formula, functional, remark, work of separation W_sep [J/m^2]
film of antifluorite Rh2P(110) on trigonal TiS2(0001), ML-r2SCAN+rVV10, this method failed a lab check, 1.26
film of rhombohedral Sb(0001) on tetragonal Bi2O2Se(112), ML-r2SCAN+rVV10, this method failed a lab check, 0.42
film of rock-salt NdS(100) on SrI2(0001) [P-3m1], ML-r2SCAN+rVV10, this method failed a lab check, 0.30
film of tetragonal Bi2OS2(001) on defect chalcopyrite ZnIn2Se4(001), ML-r2SCAN+rVV10, this method failed a lab check, 0.56